Estimated by a model fitted to DFT

When the rhombohedral RbDyO2(0001)/cubic Li2Te(111) interface is calculated with ML-estimated r²SCAN+rVV10, the ideal work of separation is 0.27 J/m².